compound & symmetry & case & method & remark & (+1/0) thermodynamic transition level above the valence band edge [eV] \\
\hline
yttrium nitride & No. 225 & carbon replacing nitrogen & ML-HSE06 & further charges may be stable & 0.27 \\